# A fitted model's guesses for real and hypothetical materials

[ML-r²SCAN] Ir4Rh (space group No. 166): ε2 at 0.5 eV excluding the intraband (Drude) term = 100
[ML-r²SCAN] Pt2PdRu (space group No. 166): ε2 at 0.5 eV excluding the intraband (Drude) term = 222
[ML-r²SCAN] Au2Rh3Cd6Mg9 (space group No. 53): ε2 at 0.5 eV excluding the intraband (Drude) term = 111
[ML-r²SCAN] IrY2Si3 (space group No. 69): ε2 at 0.5 eV excluding the intraband (Drude) term = 40.2